Predictions of a model fitted to DFT for possibly hypothetical materials (not calculations):

With ML-HSE06, we obtain for Ru3 S2 Sn2 in R-3m a predicted band gap of 0.00 eV.